Properties predicted by machine learning for materials that may not exist (not simulated directly):

ML-HSE06 run on K2Li4Zr3S3N4 (space group P21) finished: estimated band gap = 2.92 eV
ML-r²SCAN with HSE06 band edges run on PbHgO2 (space group R-3m), O antisite on the Hg site, in the growth that favours it most (remark: further charges may be stable) finished: formation energy with Fermi level in mid gap = 1.81 eV